A fitted model's guesses for real and hypothetical materials:

monolayer antimonene on TaC(100) | ML-r2SCAN+rVV10 | unrelaxed work of separation: 0.86 J/m²
Ni6O7 in R-3 | ML-HSE06 hybrid DFT | estimated band gap: 1.70 eV
CaMgSiO<sub>4</sub> in #74, temperature: 300 K | ML-r2SCAN meta-GGA | isotopically pure lattice thermal conductivity: 7.5 W/(m K)
In<sub>52</sub>Ge<sub>23</sub>Te<sub>25</sub> glass (at.%) | ML-r2SCAN+rVV10 (remark: a learned potential made the glass) | density: 6.13 g/cm³
Cs<sub>4</sub>Ag<sub>4</sub>Sn<sub>2</sub>Te<sub>9</sub> in #55, neutral V<sub>Ag</sub>, Ag-rich conditions | ML-r2SCAN meta-GGA | formation energy: 0.68 eV
Ca<sub>3</sub>Ce<sub>2</sub>HfP<sub>6</sub>(20-1) in #12, from the bulk band edges | ML-r2SCAN meta-GGA | ionization potential: 3.98 eV
KAlH<sub>4</sub>(121) in #88, from the bulk band edges | ML-HSE06 hybrid DFT | ionization potential: 7.10 eV
Pt<sub>3</sub>Si<sub>2</sub> in #167 | ML-r2SCAN meta-GGA | formation energy: -0.59 eV/atom
La<sub>2</sub>Mo<sub>3</sub>O<sub>12</sub> in #32, Zr<sub>La</sub> | ML-r2SCAN with HSE06 band edges (remark: further charges may be stable) | transition level above valence band (+1/0): 4.10 eV
TiPdBi in #139 | ML-r2SCAN meta-GGA | formation energy: -0.37 eV/atom
Ti<sub>5</sub>InSb<sub>2</sub>(101) in #140 | ML-r2SCAN meta-GGA | work function: 3.94 eV
Au4In5Zr in P4/m, (210) surface | ML-r2SCAN meta-GGA | work function: 4.25 eV
LaLuO<sub>3</sub> (001) [Pnma]/BaSnO<sub>3</sub> (110) [Pm-3m] interface | ML-r2SCAN+rVV10 with HSE06 band edges | valence offset (film less substrate): 0.72 eV
Cu<sub>6</sub>NiPd<sub>2</sub>Se<sub>6</sub> in #160 | ML-r2SCAN meta-GGA | resistivity at 300 K: 66 μΩ cm
amorphous SiO2/HfO2 with an oxide layer of Cs | ML-r2SCAN meta-GGA (remark: a learned potential made the glass; this method failed a lab check; the HfO2 is largely crystalline) | threshold shift: -2.185 V
film of TaB<sub>2</sub> (10-11) [P6/mmm] on AlN (10-10) [P6<sub>3</sub>mc], coincidence cell 2 | ML-r2SCAN+rVV10 (remark: this method failed a lab check) | work of separation: 2.01 J/m²